Compound & Symmetry & Functional & Result \\
\hline
ThCu$_{2}$P$_{2}$(0001) grown on manganese(II) fluoride (100) & - & ML-r2SCAN+rVV10 with HSE06 band edges & CBO (ThCu$_{2}$P$_{2}$ relative to MnF$_{2}$) -1.94 eV \\
trigonal Cu$_{2}$BaSb$_{2}$ & P$\bar{3}$m1 & ML-r2SCAN & optical reflectivity R at 650 nm 32.1 % \\
orthorhombic AlO & Immm & ML-r2SCAN shifted to the HSE06 gap & double refraction for 589 nm light 0.245 \\
B6H12CoN8O8 & P-1 & ML-r2SCAN+rVV10 & negative ratio of transverse to axial strain 0.299 \\
orthorhombic Pt$_{2}$Se$_{3}$O$_{10}$ & Cmc2$_{1}$ & ML-r2SCAN+rVV10 and r2SCAN & maximum e$_{33}$ over all directions 0.47 C m⁻² \\
monoclinic MnSbSe$_{2}$F & C2/m & ML-r2SCAN+rVV10 shifted to the HSE06 gap & optical absorption edge at 10 μm⁻¹ (direct transitions only) 2.18 eV \\
trigonal AlSeBr & P3m1 & ML-r2SCAN+rVV10 and r2SCAN & average longitudinal optical (LO) phonon energy 38.3 meV \\
tetragonal TiCu$_{4}$Se$_{4}$ & I$\bar{4}$2m & ML-r2SCAN & optical birefringence 0.024 \\